Machine-learning estimates, not calculations

Calculations on P63/mmc Ti2AlN(10-10) on P63/mmc Ru(0001) with ML-estimated r2SCAN+rVV10 yield an interfacial work of separation of 2.93 J/m².

With ML-estimated r2SCAN+rVV10, we obtain for cubic CsPbCl$_{3}$(110) with a cubic Na$_{2}$S(110) overlayer an interfacial work of separation of 0.49 J/m².

With ML-estimated r2SCAN+rVV10, we obtain for cubic BaSnO$_{3}$(100) with a monoclinic XeF$_{3}$(11-1) overlayer an interfacial work of separation of 0.72 J/m².

With ML-estimated r2SCAN+rVV10, we obtain for rhombohedral Bi$_{2}$Te$_{3}$(0001) with a cubic ZnSe(110) overlayer an interfacial work of separation of 0.24 J/m².

Calculations on the Ti(0001)/orthorhombic perovskite-structured YAlO$_{3}$(001) interface with ML-estimated r2SCAN+rVV10 (remark: this method failed a lab check: a work of adhesion's change between two substrates) yield an interfacial work of separation of 2.55 J/m².

With ML-estimated r2SCAN+rVV10, we obtain for orthorhombic Ru$_{5}$Si$_{3}$(010) with an orthorhombic TiB(001) overlayer an interfacial work of separation of 4.93 J/m².

With ML-estimated r2SCAN+rVV10, we obtain for orthorhombic PtGe$_{2}$(101) with a cubic Na(110) overlayer an interfacial work of separation of 1.42 J/m².

With ML-estimated r2SCAN+rVV10, we obtain for tetragonal CuInS$_{2}$(110) with a tetragonal TaNi$_{2}$(001) overlayer (remark: this method failed a lab check: work of separation) an interfacial work of separation of 2.32 J/m².

With ML-estimated r2SCAN+rVV10, we obtain for orthorhombic Ti$_{2}$Se(010) with a cubic Pt(111) overlayer an interfacial work of separation of 4.22 J/m².

With ML-estimated r2SCAN+rVV10, we obtain for tetragonal TiAl$_{3}$(001) with a hexagonal Ti$_{2}$AlN(0001) overlayer an interfacial work of separation of 4.53 J/m².

Calculations on tetragonal Hf$_{5}$Te$_{4}$(110) with a cubic Pd(111) overlayer with ML-estimated r2SCAN+rVV10 yield an interfacial work of separation of 2.8 J/m².

Calculations on the Re(0001)/CrB-structured NbB(111) interface with ML-estimated r2SCAN+rVV10 (remark: this method has passed no lab check, and failed one on pairs that react) yield an interfacial work of separation of 5.1 J/m².

Calculations on tetragonal Y$_{2}$BiO$_{2}$(101) with a hexagonal Zr$_{5}$Si$_{3}$(0001) overlayer with ML-estimated r2SCAN+rVV10 yield an interfacial work of separation of 2.33 J/m².

Calculations on tetragonal CrO$_{2}$(101) with a tetragonal IrO$_{2}$(100) overlayer with ML-estimated r2SCAN+rVV10 yield an interfacial work of separation of 3.58 J/m².

With ML-estimated r2SCAN+rVV10, we obtain for orthorhombic W$_{2}$C(010) with a cubic FeCo(110) overlayer an interfacial work of separation of 4.61 J/m².

Calculations on cubic PtAs$_{2}$(100) with a tetragonal InGaAs$_{2}$(100) [zincblende (110)] overlayer with ML-estimated r2SCAN+rVV10 yield an interfacial work of separation of 1.34 J/m².